Ca₃(PS₄)₂ (R3̄m)
functional: ML-DFT-r2SCAN
clamped-ion permittivity ε∞ computed with the r2SCAN functional: 4.84

InGa3(LaO3)4 (R32)
functional: ML-DFT-HSE06
high-frequency relative permittivity: 4.24

SrZnMn(VO₄)₂ (P1̄)
functional: ML-DFT-HSE06
high-frequency relative permittivity: 3.91

MgCr₂HfS₆ (R3)
functional: ML-DFT-r2SCAN
clamped-ion permittivity ε∞ computed with the r2SCAN functional: 9.3

Fr₂FeF₆ (I4/mmm)
functional: ML-DFT-HSE06
high-frequency relative permittivity: 2.35

Cs₃IO₅ (Cmcm)
functional: ML-DFT-r2SCAN
high-frequency relative permittivity: 2.87

Al₂OsO₅ (Pnnm)
functional: ML-DFT-r2SCAN
high-frequency relative permittivity: 5.09

TiV₆Si₂O₁₂ (Pnnm)
functional: ML-DFT-r2SCAN
high-frequency relative permittivity: 6.41

LaVF₆ (Fm3̄m)
functional: ML-DFT-HSE06
high-frequency relative permittivity: 2.02

MgVP2O7 (P21/c)
functional: ML-DFT-HSE06
high-frequency relative permittivity: 2.76

BiSiF₇ (P2₁)
functional: ML-DFT-r2SCAN
high-frequency relative permittivity: 2.47

La₂GeMoO₈ (I4̄)
functional: ML-DFT-r2SCAN
clamped-ion permittivity ε∞ computed with the r2SCAN functional: 4.28

La₂BiSbS₅ (Pnma)
functional: ML-DFT-r2SCAN
high-frequency relative permittivity: 10.4

MgInCo₂ClF₁₀ (C2/m)
functional: ML-DFT-r2SCAN
high-frequency relative permittivity: 2.81

WTe₂O₇ (P2₁/c)
functional: ML-DFT-HSE06
high-frequency relative permittivity: 4.21

Sr₃MoO₆ (Fm3̄m)
functional: ML-DFT-r2SCAN
clamped-ion permittivity ε∞ computed with the r2SCAN functional: 4.07

KCoS₂ (Cmcm)
functional: ML-DFT-r2SCAN
high-frequency relative permittivity: 6.82

TmBiPb2O4F2 (P-1)
functional: ML-DFT-HSE06
high-frequency relative permittivity: 4.32

BeCdTeSe (R3m)
functional: ML-DFT-HSE06
high-frequency relative permittivity: 6.55

Cs2La2Ti3O10 (I4/mmm)
functional: ML-DFT-r2SCAN
clamped-ion permittivity ε∞ computed with the r2SCAN functional: 4.65

Na4Li2Pa2PtSe9 (P-1)
functional: ML-DFT-r2SCAN
clamped-ion permittivity ε∞ computed with the r2SCAN functional: 6.48

Zn3In2Cu3Pd2F22 (I-4m2)
functional: ML-DFT-r2SCAN
high-frequency relative permittivity: 2.86

ordered Ga₀.₅Al₀.₅Sb (I4̄2d)
functional: ML-DFT-r2SCAN
high-frequency relative permittivity: 12.1

SrBe2As2 (P-3m1)
functional: ML-DFT-HSE06
high-frequency relative permittivity: 8.9

Sr3GeO4I2 (P-1)
functional: ML-HSE06, on the structure from r2SCAN+rVV10
electronic contribution to the relative permittivity at the HSE06 level: 3.35

Cd₂Fe(PO₄)₂ (P1̄)
functional: ML-r2SCAN+U and HSE06
high-frequency relative permittivity: 3.03

MgCa3Si2 (Pmc21)
functional: ML-DFT-r2SCAN
high-frequency relative permittivity: 14.1

Hf₃O₃N₂ (Cmc2₁)
functional: ML-r2SCANh
high-frequency relative permittivity: 4.80

Zn₂ZrO₄ (Imma)
functional: ML-DFT-HSE06
high-frequency relative permittivity: 3.94

CuCaTaO₄ (Cmcm)
functional: ML-DFT-HSE06
high-frequency relative permittivity: 3.92

KNdS2 (R-3m)
functional: ML-r2SCAN and r2SCAN+rVV10
high-frequency relative permittivity: 4.61

BeGa₂S₄ (Fd3̄m)
functional: ML-r2SCANh
high-frequency relative permittivity: 6.70